Predictions of a model fitted to DFT for possibly hypothetical materials:

We ran ML-r²SCAN+rVV10 on RbNdS₂(101̄4)/trigonal SiO₂(011̄1) (remark: this method failed a lab check) and found that its work of separation W_sep is 1.0 J m-2.
When ZnAs₂(100)/ScF₃(110) is calculated with ML-r²SCAN+rVV10 (remark: this method failed a lab check), the work of separation W_sep is 0.5 J m-2.